Estimates for ideal, clean interfaces

Within ML-predicted r2SCAN+rVV10, the orthorhombic Ag3Sn(021)/orthorhombic BaAg2(112) interface is found to have an interface separation energy of 1.5 J/m^2.